{"compound": "amorphous aluminum tungsten silicon oxynitride (W/(Al+W+Si) = 0.17, Si/(Al+W+Si) = 0.04, N/(N+O) = 0.5)", "method": "ML-r2SCAN+rVV10", "remark": "a learned potential made the glass", "formation energy [eV/atom]": -2.07}
{"compound": "Al1 Ba1 Mn2(10-16) surface", "space_group": "P63/mmc", "method": "ML-DFT-r2SCAN", "surface energy [J/m2]": 0.79}
{"compound": "Au1 Pd1 Rh1 Sn1(112) surface", "space_group": "Pmmm", "method": "ML-DFT-r2SCAN", "surface energy [J/m2]": 1.29}
{"compound": "niobium pentoxide (100) covered by rhenium(0001)", "method": "ML-r2SCAN+rVV10 with HSE06 band edges", "electron barrier [eV]": 0.67}
{"compound": "C1 Cr2 Ir1", "space_group": "Immm", "method": "ML-DFT-r2SCAN", "shear modulus [GPa]": 133}
{"compound": "In4 Mg1 Pt2 Y1", "space_group": "R-3m", "method": "ML-DFT-r2SCAN", "plasma frequency [eV]": 4.85}
{"compound": "Cd5 S2 Te3", "space_group": "I-4m2", "system": "As_S defect", "method": "ML-r2SCAN with HSE06 band edges", "remark": "further charges may be stable", "transition level above valence band (0/-1) [eV]": 0.38}
{"compound": "BaCoSbO5", "space_group": "C2/c", "method": "ML-r2SCAN+U", "hole mass [m_e]": 3.9}
{"compound": "silicon–Si0.78125Ge0.1875Sn0.03125 heterointerface, strained to Si0.875Ge0.125 (001)", "method": "ML-HSE06 + SOC", "remark": "this method failed a lab check", "hole barrier from the first layer into the second [eV]": -0.27}
{"compound": "β-ScIn0.5Bi0.5O3–β-Ga2O3 heterointerface, strained to β-Ga2O3 (−201)", "method": "an ML model of a dielectric-dependent hybrid + SOC", "remark": "this method failed a lab check", "electron barrier from the first layer into the second [eV]": -0.49}
{"compound": "Hf1 K1 Li1 Se3", "space_group": "Cmcm", "method": "ML-DFT-r2SCAN", "bulk modulus [GPa]": 33.8}
{"compound": "Ba2 O13 Pt6", "space_group": "C2/m", "system": "Ba diffusing interstitially, ion charge: 2, path: the easiest", "method": "ML-HSE06 on a learned potential's paths", "migration barrier [eV]": 2.17}